In0.375Al0.625P/Si on Ge(110) by ML-HSE06 + SOC (remark: this method failed a lab check) => hole barrier from In₀.₃₇₅Al₀.₆₂₅P into Si -0.7 eV
MgZnSe (6.25% Mg)/AlAs heterojunction, coherently strained to (001)-oriented GaAs by ML-HSE06 + SOC (remark: this method failed a lab check) => electron barrier from Mg₀.₀₆₂₅Zn₀.₉₃₇₅Se into AlAs 0.1 eV
C6O3N6 in P21/c, neutral O vacancy, O-rich by ML-r2SCAN => E_form 2.4 eV
monolayer α-In₂Se₃ (octahedral In down)/Ag(111) by ML-r2SCAN+rVV10 with HSE06 band edges (remark: this method failed a lab check) => n-type SBH -0.5 eV
amorphous Ti51Ge33Ta16 oxide by ML-r2SCAN+rVV10 (remark: a learned potential made the glass) => mass density ρm 4.6 g/cm^3
Bi₂CuSbSe₅ in Cmc2₁, N-on-Se substitution (N_Se), Δμ at the growth limit of lowest defect ΔHf by ML-r2SCAN+rVV10 with HSE06 band edges (remark: further charges may be stable) => formation energy for EF in the middle of the band gap 2.7 eV
Sn₃Ir in contact with a-HfO₂, with 4.5 interfacial O atoms per nm² by ML-r2SCAN (remark: a learned potential made the glass; this method failed a lab check) => EWF 4.7 eV
Sr₁₄Sc₃Al₁₀Pt₃ in Cm by ML-r2SCAN => shear modulus G 19 GPa
AgMnOMo in P4/nmm by ML-r2SCAN => estimated energy band gap 0.0 eV
film of Ge₂Sb₂Te₅(0001) on LiNbO₂(0001) by ML-r2SCAN+rVV10 (remark: this method failed a lab check) => work of separation 0.7 J/m²
Zn(0001)/Ti₂N(111) interface by ML-r2SCAN+rVV10 (remark: this method failed a lab check) => work of separation 2.1 J/m²
amorphous Si60Ba29Co11 oxynitride with 38% N by ML-r2SCAN with HSE06's shift (remark: a learned potential made the glass; this method failed a lab check) => estimated optical band gap (Tauc) 3.9 eV
Ca(111)/Y₂SiO₅(−111) interface by ML-r2SCAN+rVV10 (remark: this method failed a lab check) => work of separation 1.2 J/m²
Hf₇Zr₈ReO₃₂ in I-42m by ML-r2SCAN (remark: without LO-TO splitting) => top zone-centre optical mode 759 cm⁻¹
Ta4CoSi in P4/nbm by ML-r2SCAN => bulk elastic modulus 232 GPa
WPd₆Cu in R-3m by ML-r2SCAN, quasi-harmonic to first order => mean linear thermal expansion coefficient at room temperature from r2SCAN 11 ×10⁻⁶ K⁻¹
AlSnPO₆ in P312 by ML-r2SCAN+U => me* 0.4 m_e
InRuO3 in C2/c, Dy on Ru's site by ML-DD-RSH-CAM (remark: further charges may be stable; 4f levels left out) => (0/−) CTL above the VBM 1.5 eV
BaAcNpN4 in I4mm by ML-r2SCAN => bulk elastic modulus 110 GPa
SrB₄O₇ in Pmn2₁ by ML-r2SCAN => εs 9
AcY₂Cr₂O₉ in Ama2 by ML-r2SCAN+U => estimated energy band gap 0.4 eV
Na₆AuH₅ in C2/m by ML-r2SCAN+rVV10 => me* 0.5 m_e
AlB2-type YSi₂(11-20)/Na₂S(111) stack by ML-r2SCAN+rVV10 with HSE06 band edges (remark: this method failed a lab check) => n-type SBH 1.0 eV
ZnP₂ in P4₃2₁2, O-on-P substitution (O_P) by ML-HSE06 (remark: further charges may be stable) => (+/0) CTL above the VBM 1.1 eV
In₀.₃₁₂₅Ga₀.₆₈₇₅As₀.₁₂₅Sb₀.₈₇₅/InAs heterojunction, coherently strained to (110)-oriented InP by ML-HSE06 + SOC (remark: this method failed a lab check) => hole barrier from In₀.₃₁₂₅Ga₀.₆₈₇₅As₀.₁₂₅Sb₀.₈₇₅ into InAs 0.7 eV
SrDy2CuO5 in Pnma by ML-r2SCAN+rVV10 => bulk elastic modulus 142 GPa
monolayer WSSe (Se side down)/VN(100) by ML-r2SCAN+rVV10 => rigid work of separation 0.5 J/m²
SrNd2ZnTe5 in I4/mcm, (001) surface by ML-r2SCAN => surface formation energy 0.4 J/m²
Ca₃Zr₂O₇ (110) surface in Cmc2₁ by ML-r2SCAN => surface formation energy 1.2 J/m²
ordered GaAs₀.₇₅P₀.₂₅ (110) surface in P-43m by an ML model of the study of adsorption in HSE06 (starting from r2SCAN+rVV10's structures) => energy of sulfur adsorption with the Heyd–Scuseria–Ernzerhof (HSE06) functional -0.1 eV
Bi₂SiON₂Cl₂ (110) surface in I-4 by ML-r2SCAN => surface formation energy 0.5 J/m²
La13Ag2 in P-1 by ML-r2SCAN => ΔEf 0.0 eV/atom